formula  space group  theory  bulk modulus B0 [GPa]
Ti₉V₁₅Si₁₄B₂  Pm, monoclinic  ML-DFT (r2SCAN)  188
Hf₃Mg₁₇SiBiAs₆  P4/n, tetragonal  ML-DFT (r2SCAN)  60
Ca₃Ir₅  P-62m, hexagonal  ML-DFT (r2SCAN)  141
AlSn  I4₁/amd, tetragonal  ML-DFT (r2SCAN)  60
Ba₆Ga₂O₉  I4/m, tetragonal  ML-r2SCAN+rVV10  79
ScIn₂Y₃O₉  P6₃cm, hexagonal  ML-DFT (r2SCAN)  159
Mg₂BeZnCd₂S₆  Imm2, orthorhombic  ML-r2SCAN+rVV10  70
LiCd₄BiAs₄  P2/m, monoclinic  ML-r2SCAN+rVV10  53
Hf₉Sc₃Pd₈Ru₄Au₁₂  Fddd, orthorhombic  ML-DFT (r2SCAN)  171
Nb2PtGa3  P63/mmc  ML-DFT (r2SCAN)  186
CdPdF₆  C2/m, monoclinic  ML-r2SCAN+rVV10  40.3
AgLiF₂  Pnma, orthorhombic  ML-DFT (r2SCAN)  65
Zr2MnGe2Sb2Te2  P21/m  ML-DFT (r2SCAN)  73
Ag₂SnCl₄  I4/mmm, tetragonal  ML-r2SCAN+rVV10  39.7
Tm4Se3S3  Pca21  ML-DFT (r2SCAN)  76
Tl₃PbAgTe₄I  P2₁/c, monoclinic  ML-r2SCAN+rVV10  30.2